{"formula": "interface between LaRh and a-SiO2", "xc": "ML-r2SCAN", "remark": "a learned potential made the glass", "work per unit area to separate the interface without relaxation [J/m²]": 1.85}
{"formula": "interface between Pt3Ta and a-Al2O3", "xc": "ML-r2SCAN", "remark": "a learned potential made the glass", "work per unit area to separate the interface without relaxation [J/m²]": 1.69}
{"formula": "interface between Ru3Tl and a-HfO2", "xc": "ML-r2SCAN", "remark": "a learned potential made the glass", "work per unit area to separate the interface without relaxation [J/m²]": 0.58}
{"formula": "Al3Cu on amorphous ZrO2", "xc": "ML-r2SCAN", "remark": "a learned potential made the glass", "work per unit area to separate the interface without relaxation [J/m²]": 1.96}
{"formula": "crystalline HfTiC2 on amorphous ZrO2", "xc": "ML-r2SCAN", "remark": "a learned potential made the glass", "work per unit area to separate the interface without relaxation [J/m²]": 2.05}
{"formula": "interface between Ti3Zr and a-Al2O3", "xc": "ML-r2SCAN", "remark": "a learned potential made the glass", "work per unit area to separate the interface without relaxation [J/m²]": 4.03}
{"formula": "AlSr on amorphous Al2O3 with 7 O/nm² between them", "xc": "ML-r2SCAN", "remark": "a learned potential made the glass", "work per unit area to separate the interface without relaxation [J/m²]": 2.29}
{"formula": "Ni3Ir on amorphous ZrO2 with 7 O/nm² between them", "xc": "ML-r2SCAN", "remark": "a learned potential made the glass", "work per unit area to separate the interface without relaxation [J/m²]": 2.45}
{"formula": "interface between crystalline NbPt and a-ZrO2", "xc": "ML-r2SCAN", "remark": "a learned potential made the glass", "work per unit area to separate the interface without relaxation [J/m²]": 3.64}
{"formula": "RhTi on amorphous HfSiO4", "xc": "ML-r2SCAN", "remark": "a learned potential made the glass", "work per unit area to separate the interface without relaxation [J/m²]": 2.07}
{"formula": "interface between crystalline Zr3MoN4 and a-HfO2", "xc": "ML-r2SCAN", "remark": "a learned potential made the glass", "work per unit area to separate the interface without relaxation [J/m²]": 2.35}
{"formula": "crystalline Hf3Ba on amorphous SiO2", "xc": "ML-r2SCAN", "remark": "a learned potential made the glass", "work per unit area to separate the interface without relaxation [J/m²]": 3.05}
{"formula": "crystalline Mo3TiN4 on amorphous Al2O3", "xc": "ML-r2SCAN", "remark": "a learned potential made the glass", "work per unit area to separate the interface without relaxation [J/m²]": 1.44}
{"formula": "crystalline NbZrN2 on amorphous ZrO2", "xc": "ML-r2SCAN", "remark": "a learned potential made the glass", "work per unit area to separate the interface without relaxation [J/m²]": 2.41}
{"formula": "interface between Lu3Mo and a-HfO2", "xc": "ML-r2SCAN", "remark": "a learned potential made the glass", "work per unit area to separate the interface without relaxation [J/m²]": 3.79}
{"formula": "interface between crystalline IrN and a-Al2O3", "xc": "ML-r2SCAN", "remark": "a learned potential made the glass", "work per unit area to separate the interface without relaxation [J/m²]": 1.43}